Estimated by a model fitted to DFT

Task: estimate the ML-r2SCAN+rVV10 result for I4/mmm MoSi2(110) on Fm-3m ZrC(100).
Answer: work of interfacial separation 2.6 J/m2

Q: What does ML-r2SCAN+rVV10 give for a film of Al(111) on CsHgF$_{3}$(100) (remark: this method failed a lab check: work of separation)?
A: The work of interfacial separation is 2.7 J/m2.